Estimates for ideal, clean interfaces

{"formula": "P-3m1 Ge2Sb2Te5(0001)/P63/mmc Na3P(0001) stack", "xc": "estimated r²SCAN+rVV10", "work of separation [J/m²]": 0.48}
{"formula": "I4/mcm Mo5Si3(101)/Pbcn Mo2C(010) stack", "xc": "estimated r²SCAN+rVV10", "work of separation [J/m²]": 5.07}
{"formula": "P3221 SiO2(10-11)/P-31m Li2ZrF6(10-10) stack", "xc": "estimated r²SCAN+rVV10", "work of separation [J/m²]": 2.05}
{"formula": "I4/mmm MoSi2(101)/I4/mmm NbPd3(101) stack", "xc": "estimated r²SCAN+rVV10", "work of separation [J/m²]": 4.36}
{"formula": "P-3m1 SrZn2P2(0001)/Cmcm Ta3N5(001) stack", "xc": "estimated r²SCAN+rVV10", "work of separation [J/m²]": 1.41}
{"formula": "Im-3m V(110)/Pm-3m MgAg(111) stack", "xc": "estimated r²SCAN+rVV10", "work of separation [J/m²]": 2.77}
{"formula": "I41/amd Sn(110)/P6/mmm ThIr5(10-10) stack", "xc": "estimated r²SCAN+rVV10", "work of separation [J/m²]": 2.78}
{"formula": "Pnma Ir3Si4(100)/P4mm PbTiO3(100) stack", "xc": "estimated r²SCAN+rVV10", "remark": "this method failed a lab check: work of separation", "work of separation [J/m²]": 1.86}
{"formula": "P-3m1 TiTe2(0001) on I4/mmm Cs2HgO2(101)", "xc": "estimated r²SCAN+rVV10", "remark": "this method failed a lab check: work of separation", "work of separation [J/m²]": 0.23}
{"formula": "Pm-3m Ni3Si(110)/P42/mnm Bi2MgO6(110) stack", "xc": "estimated r²SCAN+rVV10", "remark": "this method failed a lab check: work of separation", "work of separation [J/m²]": 5}
{"formula": "I4/mmm MoSi2(101)/P213 RhSi(111) stack", "xc": "estimated r²SCAN+rVV10", "work of separation [J/m²]": 3.88}
{"formula": "Im-3m Mo(100)/P4/mmm MnPt(001) stack", "xc": "estimated r²SCAN+rVV10", "work of separation [J/m²]": 4.34}
{"formula": "Pm-3m LaSn3(100)/Im-3m Li(100) stack", "xc": "estimated r²SCAN+rVV10", "work of separation [J/m²]": 1.92}
{"formula": "I4/mmm Gd2BiO2(101)/Pnma Ca2Si(001) stack", "xc": "estimated r²SCAN+rVV10", "remark": "this method failed a lab check: work of separation", "work of separation [J/m²]": 1.16}
{"formula": "P6/mmm ZrB2(0001)/Amm2 BaTiO3(010) stack", "xc": "estimated r²SCAN+rVV10", "remark": "this method failed a lab check: work of separation", "work of separation [J/m²]": 2.44}
{"formula": "P4/mmm TaRu(101) on Fm-3m CoSi2(111)", "xc": "estimated r²SCAN+rVV10", "work of separation [J/m²]": 4.16}